crystal  symmetry  system  theory  remark  result
LaLuZn₂O₅  R3̄m  neutral lanthanum vacancy, La-rich conditions  ML-r2SCAN meta-GGA  -  defect formation enthalpy ΔHf 12.7 eV
Al₀.₂₅In₀.₇₅As/GaSb₀.₉₃₇₅As₀.₀₆₂₅ grown on InP(001)  -  -  ML-HSE06 + SOC  this method failed a lab check  electron barrier from In₀.₇₅Al₀.₂₅As into GaAs₀.₀₆₂₅Sb₀.₉₃₇₅ 0.7 eV